Estimated by a model fitted to DFT

orthorhombic Cu3Sn(001)/cubic YB6(110) interface
functional: estimated r²SCAN+rVV10
ideal work of separation (W_sep): 1.8 J/m²

TiN(001) on RuB2(210) (ruthenium diboride structure)
functional: estimated r²SCAN+rVV10
remark: this method has passed no lab check, and failed one on pairs that react
separation work: 1.9 J/m²

Cmcm ScGe(001) on P4/mmm MnIr(101)
functional: estimated r²SCAN+rVV10
ideal work of separation (W_sep): 3 J/m²

monoclinic TaSb2(001)/tetragonal Hf3Ge2(110) interface
functional: estimated r²SCAN+rVV10
ideal work of separation (W_sep): 3.7 J/m²

cubic ScPt3(100)/orthorhombic SrRuO3(010) interface
functional: estimated r²SCAN+rVV10
ideal work of separation (W_sep): 4 J/m²

cubic La(111)/β-BaO2H2(001) interface
functional: estimated r²SCAN+rVV10
remark: this method failed a lab check: work of separation
ideal work of separation (W_sep): 1.1 J/m²

cubic Mo3Ge(100)/cubic RuGe(110) interface
functional: estimated r²SCAN+rVV10
remark: this method failed a lab check: work of separation
ideal work of separation (W_sep): 3.8 J/m²

CaCu5-type ThIr5(10-10)/α-V2C(010) interface
functional: estimated r²SCAN+rVV10
ideal work of separation (W_sep): 5.2 J/m²

Pmmn Cu3Al(001) on Pbam Ru5Si3(010)
functional: estimated r²SCAN+rVV10
ideal work of separation (W_sep): 4.2 J/m²

orthorhombic Ca2Ge(100)/orthorhombic BaCl2(100) interface
functional: estimated r²SCAN+rVV10
ideal work of separation (W_sep): 0.6 J/m²

orthorhombic RuSb2(110)/rhombohedral InBO3(10-14) interface
functional: estimated r²SCAN+rVV10
ideal work of separation (W_sep): 0.5 J/m²

cubic SrHg(111)/cubic BP(111)B interface
functional: estimated r²SCAN+rVV10
remark: this method failed a lab check: work of separation
ideal work of separation (W_sep): 2.3 J/m²

trigonal AgScSe2(10-14)/tetragonal Sr2ZnN2(001) interface
functional: estimated r²SCAN+rVV10
ideal work of separation (W_sep): 1.1 J/m²

tetragonal CdSiAs2(101)/cubic GaSb(100) interface
functional: estimated r²SCAN+rVV10
ideal work of separation (W_sep): 0.8 J/m²

tetragonal W2B(211)/hexagonal Hf(0001) interface
functional: estimated r²SCAN+rVV10
ideal work of separation (W_sep): 5.4 J/m²

Ba(110) on TaN-ended Ta2N(11−21) (ε-Fe2N structure)
functional: estimated r²SCAN+rVV10
remark: this method has passed no lab check, and failed one on pairs that react
separation work: 1.7 J/m²